Surrogate-model predictions

compound & method & remark & result \\
\hline
Ta3AlC2(0001) (P63/mmc) on PtF4(010) (Fdd2) & ML-estimated r²SCAN+rVV10 & this method failed a lab check: work of separation & work of separation per unit area 5.79 J m-2 \\
Sb2Te3(0001) (R-3m) on BaCu2Se2(100) (Pnma) & ML-estimated r²SCAN+rVV10 & - & work of separation per unit area 0.57 J m-2 \\
Sc(0001) on top of Si-terminated A15-type Mo3Si(110) & ML-estimated r²SCAN+rVV10 & this method has passed no lab check, and failed one on pairs that react & interface separation energy 3.77 J m-2 \\
Y5Si3(0001) (P63/mcm) on Pd(111) (Fm-3m) & ML-estimated r²SCAN+rVV10 & - & work of separation per unit area 3.73 J m-2 \\